Hf6InSb2 (Cmce)
functional: ML-r2SCAN
plasma energy ħω_p: 2.53 eV

AuIn2Pt2SSc2 (P4/mmm)
functional: ML-r2SCAN
plasma energy ħω_p: 4.69 eV

C4HfSc5 (C2/m)
functional: ML-r2SCAN
plasma energy ħω_p: 1.75 eV

Au6HoZn5 (Cmmm)
functional: ML-r2SCAN
plasma energy ħω_p: 6.02 eV

Mn2Rb9SmW4 (P-1)
functional: ML-r2SCAN
plasma energy ħω_p: 1.45 eV

CuSiTm (P6_3/mmc)
functional: ML-r2SCAN, from the Fermi surface
average plasma frequency: 3.19 eV

Fe8Ge2NaSn2 (P-6m2)
functional: ML-r2SCAN+rVV10, from the Fermi surface
average plasma frequency: 3.65 eV

Cu2La4N (I4_1/amd)
functional: ML-r2SCAN, from the Fermi surface
average plasma frequency: 2.33 eV

BaMgRu2 (Amm2)
functional: ML-r2SCAN
plasma energy ħω_p: 2.73 eV

B4Cd2Zr3 (R-3m)
functional: ML-r2SCAN
plasma energy ħω_p: 3.78 eV

AlCuGaNi (F-43m)
functional: ML-r2SCAN
plasma energy ħω_p: 7.37 eV

Y6Nb2CoTe2S5 (P-62m)
functional: ML-r2SCAN+rVV10
plasma energy ħω_p: 1.90 eV

SbSc6Se3 (P2_1/m)
functional: ML-r2SCAN
plasma energy ħω_p: 1.53 eV

Ge10Sc11 (I4/mmm)
functional: ML-r2SCAN
plasma energy ħω_p: 1.58 eV

As4Au3La2Si (P-4m2)
functional: ML-r2SCAN
plasma energy ħω_p: 4.15 eV

Ga3RhSc3 (C2/m)
functional: ML-r2SCAN
plasma energy ħω_p: 2.67 eV

LaAuZn2Ga (Imm2)
functional: ML-r2SCAN
plasma energy ħω_p: 5.18 eV

CaFe2Al3 (P6/mmm)
functional: ML-r2SCAN
plasma energy ħω_p: 2.63 eV

Au3Ni5Y2 (Cmc2_1)
functional: ML-r2SCAN
r2SCAN plasma frequency: 2.64 eV

As3NiPt2 (Pnma)
functional: ML-r2SCAN
plasma energy ħω_p: 3.74 eV

B4Ca5La3Si12 (C2/m)
functional: ML-r2SCAN
plasma energy ħω_p: 2.40 eV

La5Sn3Zn (P6_3/mcm)
functional: ML-r2SCAN
plasma energy ħω_p: 1.91 eV

Bi2CCa6 (P-3m1)
functional: ML-r2SCAN
plasma energy ħω_p: 1.98 eV

Mg4PdZn (I422)
functional: ML-r2SCAN
plasma energy ħω_p: 6.21 eV

ZrAgInGe (Pmmm)
functional: ML-r2SCAN
plasma energy ħω_p: 5.33 eV

AuGe4 (Ccce)
functional: ML-r2SCAN, from the Fermi surface
average plasma frequency: 4.78 eV

LiRuSn2 (Fm-3m)
functional: ML-r2SCAN
plasma energy ħω_p: 5.65 eV

As4InY3 (Pm-3m)
functional: ML-r2SCAN
plasma energy ħω_p: 2.29 eV

Ag4Ir (R-3m)
functional: ML-r2SCAN
plasma energy ħω_p: 6.48 eV

As2Bi9Rb2Sc8 (P-4m2)
functional: ML-r2SCAN
plasma energy ħω_p: 3.25 eV

Fe2MoSi (Fm-3m)
functional: ML-r2SCAN
plasma energy ħω_p: 3.27 eV